Surrogate-model predictions

Calculations on I4/mmm TiH2(101) on Pnma BaCO3(001) with ML-predicted r²SCAN+rVV10 (remark: this method failed a lab check: work of separation) yield an ideal work of separation of 0.39 J m⁻².

With ML-predicted r²SCAN+rVV10, we obtain for β-Co(111) on tetragonal RbN3(001) (remark: this method failed a lab check: work of separation) an ideal work of separation of 1 J m⁻².

Calculations on hexagonal LaZn5(0001) on monoclinic TaSb2(10-1) with ML-predicted r²SCAN+rVV10 yield an ideal work of separation of 1.72 J m⁻².

With ML-predicted r²SCAN+rVV10, we obtain for Fm-3m Pt(110) on P-6m2 TaN(10-11) an ideal work of separation of 5.32 J m⁻².

With ML-predicted r²SCAN+rVV10, we obtain for Imma Ca3GeO(110) on Fm-3m Rb2PtCl6(111) an ideal work of separation of 1.64 J m⁻².

With ML-predicted r²SCAN+rVV10, we obtain for hexagonal Co(0001) on cubic CaS(100) (remark: this method failed a lab check: work of separation) an ideal work of separation of 0.99 J m⁻².

Calculations on CuAu-type NbIr(101) on cubic BaSnO3(100) with ML-predicted r²SCAN+rVV10 (remark: this method failed a lab check: work of separation) yield an ideal work of separation of 3.02 J m⁻².

Calculations on Zr(0001) on ScPO4(100) (zircon structure) with ML-predicted r²SCAN+rVV10 (remark: this method failed a lab check: a work of adhesion's change between two substrates) yield an ideal work of separation of 1.38 J m⁻².

With ML-predicted r²SCAN+rVV10, we obtain for hexagonal YCu5(11-21) on rhombohedral RbPrSe2(10-14) (remark: this method failed a lab check: work of separation) an ideal work of separation of 1.12 J m⁻².

Calculations on cubic TiC(100) on cubic YSb(100) with ML-predicted r²SCAN+rVV10 yield an ideal work of separation of 1.53 J m⁻².

Calculations on MAX-phase V2GaC(0001) on trigonal Sb2Te(0001) with ML-predicted r²SCAN+rVV10 yield an ideal work of separation of 2.19 J m⁻².

With ML-predicted r²SCAN+rVV10, we obtain for orthorhombic ScGe2(010) on cubic NbN(100) an ideal work of separation of 2.04 J m⁻².

Calculations on monoclinic Nb6C5(11-1) on trigonal SrSb2O6(11-20) with ML-predicted r²SCAN+rVV10 (remark: this method failed a lab check: work of separation) yield an ideal work of separation of 3.72 J m⁻².

With ML-predicted r²SCAN+rVV10, we obtain for hexagonal V2AlC(10-10) on hexagonal Cr2AlC(10-10) an ideal work of separation of 5.12 J m⁻².

With ML-predicted r²SCAN+rVV10, we obtain for delafossite PtCoO2(01-12) on face-centered cubic Au(100) an ideal work of separation of 1.74 J m⁻².

With ML-predicted r²SCAN+rVV10, we obtain for body-centered cubic V(110) on CsCl-type TiRe(110) an ideal work of separation of 5.67 J m⁻².